Machine-learning estimates, not calculations

With ML-estimated r2SCAN, we obtain for vanadium diffusing interstitially in monoclinic HfO2 [P21/c, no. 14] (q=+3) a migration barrier of 2.55 eV. With surrogate r2SCAN, we obtain for tantalum diffusing interstitially in zinc blende CdTe [F-43m, no. 216] (q=+1) a migration barrier of 1.05 eV. Calculations on diffusion of silicon-site iron via silicon vacancies in 3C-SiC [F-43m, no. 216] (q=0) with ML-estimated HSE06 yield a migration barrier of 5.51 eV. Calculations on iron diffusing interstitially in rock salt MgO [Fm-3m, no. 225] (q=+3) with surrogate r2SCAN yield a migration barrier of 0.89 eV.